Within ML-r²SCAN, rhombohedral Y5SnP4 (R-3m) is found to have an interband ε2 (0.75 eV) of 14.1.

Within ML-r²SCAN, rhombohedral Ca2V5Ni5Sn12 (R3) is found to have an interband ε2 (0.75 eV) of 38.1.